Output of a DFT surrogate for real and hypothetical materials (not first-principles results):

When ZnW (P4/nmm) is calculated with ML-r²SCAN (remark: without LO-TO splitting), the top zone-centre optical mode is 250 cm⁻¹.

We ran ML-r2SCAN+U on NpAgTe$_3$ (C2/c) (remark: without LO-TO splitting) and found that its top zone-centre optical mode is 158 cm⁻¹.

When KYGeS₄ (P2₁, monoclinic) is calculated with ML-r2SCAN+rVV10 (remark: without LO-TO splitting), the top zone-centre optical mode is 428 cm⁻¹.

When LaRbF$_4$ (C2/m) is calculated with ML-r²SCAN (remark: without LO-TO splitting), the top zone-centre optical mode is 389 cm⁻¹.

When PdKPS$_4$ (P4$_2$/mnm) is calculated with ML-r2SCAN+rVV10 (remark: without LO-TO splitting), the top zone-centre optical mode is 611 cm⁻¹.

We ran ML-r2SCAN+U on ScVB$_2$O$_6$ (R$\bar{3}$) (remark: without LO-TO splitting) and found that its top zone-centre optical mode is 1229 cm⁻¹.

We ran ML-r²SCAN on C17H8Br2O3 (C2/c) (remark: without LO-TO splitting) and found that its top zone-centre optical mode is 3049 cm⁻¹.

We ran ML-HSE06 on cadmium germanium phosphide (I$\bar{4}$2d) (remark: without LO-TO splitting) and found that its top zone-centre optical mode is 394 cm⁻¹.

When Tl4SiTe4 (Cc) is calculated with ML-HSEsol (remark: without LO-TO splitting), the top zone-centre optical mode is 379 cm⁻¹.

When iron(III) niobate (I4$_1$/a) is calculated with ML-r²SCAN (remark: without LO-TO splitting), the top zone-centre optical mode is 800 cm⁻¹.

We ran ML-r2SCAN+U+rVV10 on Na2KCoCl6 (Immm) (remark: without LO-TO splitting) and found that its top zone-centre optical mode is 308 cm⁻¹.

When HfRb$_4$S$_4$ (I$\bar{4}$2m) is calculated with ML-r2SCAN+rVV10 (remark: without LO-TO splitting), the top zone-centre optical mode is 372 cm⁻¹.

We ran ML-r²SCAN on WURb$_2$Sb$_2$O$_{12}$ (Pmc2$_1$) (remark: without LO-TO splitting) and found that its top zone-centre optical mode is 923 cm⁻¹.

We ran ML-r2SCAN+rVV10 on CdCaKBr$_5$ (C2/c) (remark: without LO-TO splitting) and found that its top zone-centre optical mode is 226 cm⁻¹.

When Mn$_4$Sm$_2$Ba$_2$O$_{11}$ (Ibam) is calculated with ML-r²SCAN (remark: without LO-TO splitting), the top zone-centre optical mode is 662 cm⁻¹.

When Ru$_2$FeBa$_3$O$_9$ (P6$_3$/mmc) is calculated with ML-r2SCAN+U (remark: without LO-TO splitting), the top zone-centre optical mode is 740 cm⁻¹.